Learned estimates of DFT results for real and hypothetical materials

According to ML-r2SCAN with hybrid band edges, the a-Lu0.7Sc0.3O1.5/SiGe interface (remark: a learned potential made the glass; this method failed a lab check) has an electron barrier of 2.23 eV.
According to ML-r2SCAN with hybrid band edges, the a-Al0.6Ga0.4O1.5/4H-SiC interface (remark: a learned potential made the glass; this method failed a lab check) has an electron barrier of -0.03 eV.
According to ML-r2SCAN with hybrid band edges, the a-Si0.6Hf0.4O2/Ga2AsSb interface (remark: a learned potential made the glass; this method failed a lab check) has an electron barrier of 3.48 eV.
According to ML-r2SCAN with hybrid band edges, amorphous Y0.7B0.3O1.5 on GaAs (remark: a learned potential made the glass; this method failed a lab check) has an electron barrier of 2.33 eV.
According to ML-r2SCAN with hybrid band edges, the a-Al0.9Ti0.1O1.55/Si interface (remark: a learned potential made the glass; this method failed a lab check) has an electron barrier of 1.18 eV.
According to ML-r2SCAN with hybrid band edges, the a-Ta0.5Sn0.5O1.37N0.59/GaN interface (remark: a learned potential made the glass; this method failed a lab check) has an electron barrier of 0.13 eV.
According to ML-r2SCAN with hybrid band edges, the a-Ho0.7Ga0.3O1.5/single-layer WS2 interface (remark: a learned potential made the glass; this method failed a lab check; 4f levels left out) has an electron barrier of 2.34 eV.
At the ML-r2SCAN with hybrid band edges level, the a-Tb0.6V0.4O1.9/GaN interface (remark: a learned potential made the glass; this method failed a lab check; 4f levels left out) shows an electron barrier of 1.05 eV.
At the ML-r2SCAN with hybrid band edges level, the a-Al0.8Si0.2O0.36N0.83/SiGe interface (remark: a learned potential made the glass; this method failed a lab check) shows an electron barrier of 1.59 eV.
At the ML-r2SCAN with hybrid band edges level, the a-B0.7Hf0.3ON0.43/InGaAs2 interface (remark: a learned potential made the glass; this method failed a lab check) shows an electron barrier of 3.55 eV.
At the ML-r2SCAN with hybrid band edges level, the a-Sm0.9Zn0.1O1.45/4H-SiC interface (remark: a learned potential made the glass; this method failed a lab check; 4f levels left out) shows an electron barrier of -0.42 eV.
According to ML-r2SCAN with hybrid band edges, amorphous Sm0.9Dy0.1O1.09N0.27 on InGaAs2 (remark: a learned potential made the glass; this method failed a lab check; 4f levels left out) has an electron barrier of 1.98 eV.
At the ML-r2SCAN with hybrid band edges level, amorphous B0.7Ga0.3O1.5 on Si (remark: a learned potential made the glass; this method failed a lab check) shows an electron barrier of 1.81 eV.
At the ML-r2SCAN with hybrid band edges level, the a-Ga0.6Si0.4O1.03N0.44/4H-SiC interface (remark: a learned potential made the glass; this method failed a lab check) shows an electron barrier of 0.05 eV.
According to ML-r2SCAN with hybrid band edges, amorphous Hf2B2O7 on GaAs (remark: a learned potential made the glass; this method failed a lab check) has an electron barrier of 2.69 eV.
According to ML-r2SCAN with hybrid band edges, amorphous Be2Ga2O5 on InGaAs2 (remark: a learned potential made the glass; this method failed a lab check) has an electron barrier of 1.90 eV.
According to ML-r2SCAN with hybrid band edges, the a-Be0.9Ba0.1O0.86N0.1/Si interface (remark: a learned potential made the glass; this method failed a lab check) has an electron barrier of 2.35 eV.
According to ML-r2SCAN with hybrid band edges, amorphous B0.8Nb0.2O1.5 on GaN (remark: a learned potential made the glass; this method failed a lab check) has an electron barrier of 2.13 eV.
According to ML-r2SCAN with hybrid band edges, the a-Al0.9Sc0.1O1.5/single-layer MoS2 interface (remark: a learned potential made the glass; this method failed a lab check) has an electron barrier of 2.35 eV.
At the ML-r2SCAN with hybrid band edges level, the a-Y0.6Ge0.4O1.24N0.31/Si interface (remark: a learned potential made the glass; this method failed a lab check) shows an electron barrier of 1.23 eV.
According to ML-r2SCAN with hybrid band edges, the a-Hf0.6Nb0.4O2.2/single-layer MoS2 interface (remark: a learned potential made the glass; this method failed a lab check) has an electron barrier of 1.15 eV.
According to ML-r2SCAN with hybrid band edges, the a-Ba0.7Ti0.3O0.95N0.24/SiGe interface (remark: a learned potential made the glass; this method failed a lab check) has an electron barrier of 1.34 eV.
At the ML-r2SCAN with hybrid band edges level, the a-Ti0.6Hf0.4O2/single-layer WS2 interface (remark: a learned potential made the glass; this method failed a lab check) shows an electron barrier of 0.50 eV.
According to ML-r2SCAN with hybrid band edges, the a-Zn0.6Sn0.4O1.4/4H-SiC interface (remark: a learned potential made the glass; this method failed a lab check) has an electron barrier of -1.85 eV.
At the ML-r2SCAN with hybrid band edges level, the a-Hf0.8In0.2O1.16N0.5/GaAs interface (remark: a learned potential made the glass; this method failed a lab check) shows an electron barrier of 0.85 eV.
According to ML-r2SCAN with hybrid band edges, amorphous Er0.6Ta0.4O1.9 on GaN (remark: a learned potential made the glass; this method failed a lab check; 4f levels left out) has an electron barrier of 1.63 eV.
According to ML-r2SCAN with hybrid band edges, the a-AlYSe3/single-layer MoS2 interface (remark: a learned potential made the glass; this method failed a lab check) has an electron barrier of 1.89 eV.
According to ML-r2SCAN with hybrid band edges, the a-La0.5Sc0.5O0.91N0.39/Si interface (remark: a learned potential made the glass; this method failed a lab check) has an electron barrier of 1.10 eV.
At the ML-r2SCAN with hybrid band edges level, amorphous Ge0.6In0.4O1.8 on InGaAs2 (remark: a learned potential made the glass; this method failed a lab check) shows an electron barrier of 0.47 eV.
According to ML-r2SCAN with hybrid band edges, amorphous Nb0.6Zr0.4O2.3 on GaN (remark: a learned potential made the glass; this method failed a lab check) has an electron barrier of 0.90 eV.
According to ML-r2SCAN with hybrid band edges, the a-Hf0.9Zn0.1O1.63N0.18/InGaAs2 interface (remark: a learned potential made the glass; this method failed a lab check) has an electron barrier of 2.61 eV.
At the ML-r2SCAN with hybrid band edges level, the a-Be0.5Al0.5O0.76N0.33/4H-SiC interface (remark: a learned potential made the glass; this method failed a lab check) shows an electron barrier of 1.10 eV.